Estimated by a model fitted to DFT

cubic TaN(100) on top of trigonal CaMg2N2(0001) / ML-estimated r2SCAN+rVV10 (remark: this method failed a lab check: work of separation) / work of separation 1.59 J/m^2
rhombohedral Ba2NF(10-14) on top of orthorhombic Cs2S3(010) / ML-estimated r2SCAN+rVV10 / work of separation 0.46 J/m^2
monoclinic TaSe3(001) on top of cubic SiGe(110) / ML-estimated r2SCAN+rVV10 (remark: this method failed a lab check: work of separation) / work of separation 0.98 J/m^2
Pm-3m MgAu(110) on C2/c SrAl4O7(001) / ML-estimated r2SCAN+rVV10 (remark: this method failed a lab check: work of separation) / work of separation 1.42 J/m^2
cubic PrB6(111) on top of rhombohedral ZnPdF6(0001) / ML-estimated r2SCAN+rVV10 (remark: this method failed a lab check: work of separation) / work of separation 3.21 J/m^2
cubic AuZn(100) on top of L12 ScRh3(100) / ML-estimated r2SCAN+rVV10 / work of separation 4.31 J/m^2
monoclinic Ni3Sn4(001) on top of trigonal CaCd2Sb2(0001) / ML-estimated r2SCAN+rVV10 (remark: this method failed a lab check: work of separation) / work of separation 1 J/m^2
Pm-3m VTc(100) on Fdd2 Sr3As4(110) / ML-estimated r2SCAN+rVV10 (remark: this method failed a lab check: work of separation) / work of separation 3.42 J/m^2
Ama2 Sr2SnS4(010) on Fd-3m ZnAl2S4(110) / ML-estimated r2SCAN+rVV10 / work of separation 0.79 J/m^2
Fm-3m Pt(110) on Pmn21 AgCd2GaS4(100) / ML-estimated r2SCAN+rVV10 (remark: this method failed a lab check: work of separation) / work of separation 2.1 J/m^2
P-AuBr(001) on top of tetragonal K2MgH4(001) / ML-estimated r2SCAN+rVV10 / work of separation 0.22 J/m^2
cubic Mo3Ga(110) on top of tetragonal W5Si3(110) / ML-estimated r2SCAN+rVV10 / work of separation 5.35 J/m^2